Surrogate-model predictions

| formula | functional | remark | result |
|---|---|---|---|
| rhombohedral Ba2NF (10-14)/cubic LiBr (100) stack | ML-r²SCAN+rVV10 | - | separation work 0.44 J/m2 |
| trigonal HfS2 (0001)/cubic LiBr (110) stack | ML-r²SCAN+rVV10 | - | separation work 0.19 J/m2 |
| tetragonal TaO2 (100)/hexagonal MoC (10-11) stack | ML-r²SCAN+rVV10 | - | separation work 2.75 J/m2 |
| Mo (110) deposited on rutile-structured MgF2 (101) | ML-r²SCAN+rVV10 | this method failed a lab check: a work of adhesion's change between two substrates | ideal work of separation (W_sep) 0.85 J/m2 |